# Values estimated by a neural network for possibly hypothetical materials (not simulated directly)

[ML-DFT (r2SCAN)] Ba8PdAu2Zn (#10), (012) slab: WF = 2.4 eV
[ML-hybrid DFT (HSE06)] B2Po2O7 (#12) (remark: without LO-TO splitting): ω_max(Γ) = 1260 cm^-1